Estimated by a model fitted to DFT

Ge, vacancy-assisted diffusion of substitutional Co on Ge sites, q = 0 by ML-predicted DFT (r2SCAN) → migration barrier 0.85 eV
ZnTe [F-43m], Al on Zn's site next to Cl on Te's site by ML-predicted hybrid DFT (HSE06) (remark: shallow levels aren't counted) → (2+/0) charge transition level above the VBM 1.31 eV
MgO [Fm-3m], Li on Mg's site next to Sr on Mg's site by surrogate hybrid DFT (HSE06) → binding energy Eb for (Li_Mg–Sr_Mg)[2+] from Li_Mg[+] + Sr_Mg[+] (> 0 is attractive) 0.87 eV
wurtzite GaN [P63mc], interstitial K next to interstitial Li by estimated hybrid DFT (HSE06) → binding energy Eb for (K_i–Li_i)[2+] from K_i[+] + Li_i[+] (> 0 is attractive) -0.28 eV
wurtzite AlN [P63mc], C on N's site next to Si on N's site by ML-hybrid DFT (HSE06) → binding energy Eb for Fermi level at the conduction band minimum (> 0 is attractive) -0.33 eV
GaAs, interstitial Co (Co_i) diffusion, q = +2 by ML-DFT (r2SCAN) → migration barrier 0.5 eV
2H-MoS2 [P63/mmc], Ag on Mo's site next to interstitial Cl by surrogate hybrid DFT (HSE06) → binding energy Eb for Fermi level at the valence band maximum (> 0 is attractive) 0.71 eV
zinc-blende BN [F-43m], interstitial Cr (Cr_i) diffusion, q = +2 by surrogate DFT (r2SCAN) → migration barrier 2.57 eV
tetragonal GeO2, Fe at the Ge position paired with a Li interstitial (Fe_Ge–Li_i) by ML-hybrid DFT (HSE06) → binding energy Eb for (Fe_Ge–Li_i)[0] from Fe_Ge[-] + Li_i[+] (> 0 is attractive) 0.59 eV
4H-SiC [P6_3mc], Ag at the C position paired with an O interstitial (Ag_C–O_i) by surrogate hybrid DFT (HSE06) → binding energy Eb for neutral defects (> 0 is attractive) 1.47 eV
alpha-quartz SiO2 [P3221], vacancy of Si next to interstitial C by estimated hybrid DFT (HSE06) → binding energy Eb for (V_Si–C_i)[+] from V_Si[0] + C_i[+] (> 0 is attractive) 6.07 eV
InGaZnO4 [P2/m], Ag on Ga's site next to Ge on In's site, an ordered alloy by surrogate hybrid DFT (HSE06) → binding energy Eb for (Ag_Ga–Ge_In)[0] from Ag_Ga[-] + Ge_In[+] (> 0 is attractive) 0.58 eV
tetragonal ZrO2 [P4_2/nmc], vacancy-assisted diffusion of substitutional Mg on Zr sites, q = -6 by ML-predicted hybrid DFT (HSE06) → migration barrier 2.6 eV
β-Si3N4 [P63/m], Re on Si's site next to S on N's site by ML-estimated hybrid DFT (HSE06) → binding energy Eb for (Re_Si–S_N)[+] from Re_Si[0] + S_N[+] (> 0 is attractive) 0.69 eV
tetragonal SnO [P4/nmm], interstitial Te (Te_i) diffusion, q = +2 by surrogate hybrid DFT (HSE06) → migration barrier 0.89 eV
hafnon (HfSiO4), I at the O position paired with Sr at the Hf position (I_O–Sr_Hf) by ML-predicted hybrid DFT (HSE06) → binding energy Eb for Fermi level at the conduction band minimum (> 0 is attractive) -0.01 eV
beta-Ga2O3 [C2/m], F at the O position paired with Ta at the Ga position (F_O–Ta_Ga) by estimated hybrid DFT (HSE06) → binding energy Eb for (F_O–Ta_Ga)[2+] from F_O[+] + Ta_Ga[+] (> 0 is attractive) -0.56 eV
alpha-Al2O3, F at the O position paired with Fe at the Al position (F_O–Fe_Al) by ML-predicted hybrid DFT (HSE06) → binding energy Eb for Fermi level at the valence band maximum (> 0 is attractive) -0.89 eV
rhombohedral TaLiO3 [R3c], interstitial Sb (Sb_i) diffusion, q = +5 by ML-predicted hybrid DFT (HSE06) → migration barrier 3.51 eV
WC-type TaN [P-6m2], vacancy-assisted diffusion of substitutional Lu on Ta sites by ML-DFT (r2SCAN) → migration barrier 4.18 eV
GaSb, Hf at the Ga position paired with a H interstitial (Hf_Ga–H_i) by estimated hybrid DFT (HSE06) (remark: shallow levels aren't counted) → (2+/0) charge transition level below the CBM 0.67 eV
HfO2 [Pca21], vacancy of Hf next to interstitial Cr by ML-estimated hybrid DFT (HSE06) (remark: shallow levels aren't counted) → (-/2-) charge transition level above the VBM 3.25 eV
Au, vacancy-assisted diffusion of substitutional Ge on Au sites by ML-predicted DFT (r2SCAN) → migration barrier 0.3 eV
bixbyite In2O3, C interstitial paired with a Li interstitial (C_i–Li_i) by surrogate hybrid DFT (HSE06) → binding energy Eb for (C_i–Li_i)[+] from C_i[0] + Li_i[+] (> 0 is attractive) 0.46 eV
Si, substitutional Ru atom paired with a H interstitial (Ru_Si–H_i) by ML-predicted hybrid DFT (HSE06) (remark: shallow levels aren't counted) → (+/0) charge transition level above the VBM 0.79 eV
cubic BAs [F-43m], native B interstitial paired with a Li interstitial (B_i–Li_i) by ML-hybrid DFT (HSE06) (remark: shallow levels aren't counted) → (+/0) charge transition level above the VBM 0.48 eV
zircon-type ZrSiO4, Sr at the Si position paired with an O vacancy (Sr_Si–V_O) by surrogate hybrid DFT (HSE06) → binding energy Eb for Fermi level in the middle of the gap (> 0 is attractive) 4.18 eV
CuAu-type GaInAs2, Al at the In position paired with Mn at the In position (Al_In–Mn_In), atomically ordered alloy by ML-predicted hybrid DFT (HSE06) → binding energy Eb for neutral defects (> 0 is attractive) -0.03 eV
ZnO, As at the Zn position paired with Cd at the Zn position (As_Zn–Cd_Zn) by surrogate hybrid DFT (HSE06) (remark: shallow levels aren't counted) → (3+/2+) charge transition level above the VBM 1.18 eV
ZnSe, vacancy-assisted diffusion of substitutional As on Zn sites, q = -2 by ML-estimated hybrid DFT (HSE06) → migration barrier 1.66 eV
zinc-blende ZnS [F-43m], As at the Zn position paired with Sr at the Zn position (As_Zn–Sr_Zn) by ML-estimated hybrid DFT (HSE06) → binding energy Eb for neutral defects (> 0 is attractive) 0.31 eV
Si2N2O [Cmc2_1], F at the O position paired with S at the N position (F_O–S_N) by ML-predicted hybrid DFT (HSE06) → binding energy Eb for (F_O–S_N)[2-] from F_O[-] + S_N[-] (> 0 is attractive) 0.08 eV